{"compound": "KMgGaSe3", "space_group": "#112", "method": "ML-r²SCAN+rVV10 shifted to the HSE06 gap", "index of refraction at 589 nm": 2.35}
{"compound": "SZrSiO5", "space_group": "#15", "method": "ML-r²SCAN shifted to the HSE06 gap", "index of refraction at 589 nm": 1.90}
{"compound": "Tl8Fe2O7", "space_group": "#14", "method": "ML-r²SCAN+U shifted to the HSE06 gap", "index of refraction at 589 nm": 3.10}
{"compound": "Cs3BaCa3Al4F23", "space_group": "#73", "method": "ML-r²SCAN shifted to the HSE06 gap", "index of refraction at 589 nm": 1.45}
{"compound": "C14H6AgN7O3", "space_group": "#8", "method": "ML-r²SCAN+rVV10 shifted to the HSE06 gap", "index of refraction at 589 nm": 1.96}
{"compound": "C11H8AuCl2As", "space_group": "Cc", "method": "ML-r²SCAN+rVV10 shifted to the HSE06 gap", "index of refraction at 589 nm": 2.04}
{"compound": "RbNaYCl5", "space_group": "#15", "method": "ML-r²SCAN+rVV10 shifted to the HSE06 gap", "index of refraction at 589 nm": 1.63}
{"compound": "PtAsO2I", "space_group": "P41", "method": "ML-r²SCAN+U shifted to the HSE06 gap", "index of refraction at 589 nm": 2.70}
{"compound": "Tl2KCuS6", "space_group": "#29", "method": "ML-r²SCAN+rVV10 shifted to the HSE06 gap", "index of refraction at 589 nm": 2.96}
{"compound": "RhBiSe", "space_group": "#29", "method": "ML-r²SCAN shifted to the HSE06 gap", "index of refraction at 589 nm": 5.29}
{"compound": "ScSi4B18N", "space_group": "#146", "method": "ML-r²SCAN shifted to the HSE06 gap", "index of refraction at 589 nm": 3.45}
{"compound": "Fr2HgBr2F2", "space_group": "#139", "method": "ML-r²SCAN+rVV10 shifted to the HSE06 gap", "index of refraction at 589 nm": 1.83}
{"compound": "Ga2Ag2H2S2O3", "space_group": "P-6c2", "method": "ML-r²SCAN shifted to the HSE06 gap", "index of refraction at 589 nm": 2.27}
{"compound": "FrAtBr2", "space_group": "#166", "method": "ML-r²SCAN shifted to the HSE06 gap+SOC", "index of refraction at 589 nm": 2.13}
{"compound": "NpSe2BrSb", "space_group": "#2", "method": "ML-r²SCAN+rVV10 shifted to the HSE06 gap", "index of refraction at 589 nm": 3.32}
{"compound": "K2Li2GeSe4", "space_group": "#70", "method": "ML-r²SCAN+rVV10 shifted to the HSE06 gap", "index of refraction at 589 nm": 2.26}
{"compound": "C2H8Te3CuNO", "space_group": "#2", "method": "ML-r²SCAN+rVV10 shifted to the HSE06 gap", "index of refraction at 589 nm": 2.94}
{"compound": "Fr2K2UPa2Te9", "space_group": "#2", "method": "ML-r²SCAN+rVV10 shifted to the HSE06 gap", "index of refraction at 589 nm": 2.68}
{"compound": "Si4H9Br2NO2Pb2", "space_group": "#2", "method": "ML-r²SCAN shifted to the HSE06 gap+SOC", "index of refraction at 589 nm": 2.09}
{"compound": "MnMoF6", "space_group": "#148", "method": "ML-r²SCAN+U shifted to the HSE06 gap", "index of refraction at 589 nm": 1.63}
{"compound": "Tl2PuCl2F4", "space_group": "#12", "method": "ML-r²SCAN shifted to the HSE06 gap", "index of refraction at 589 nm": 1.82}
{"compound": "C8H8N4O2", "space_group": "#2", "method": "ML-r²SCAN+rVV10 shifted to the HSE06 gap", "index of refraction at 589 nm": 1.88}
{"compound": "C26H18Cl6N2O2", "space_group": "#2", "method": "ML-r²SCAN+rVV10 shifted to the HSE06 gap", "index of refraction at 589 nm": 2.01}
{"compound": "SrCuFeF7", "space_group": "#5", "method": "ML-r²SCAN+U shifted to the HSE06 gap", "index of refraction at 589 nm": 1.50}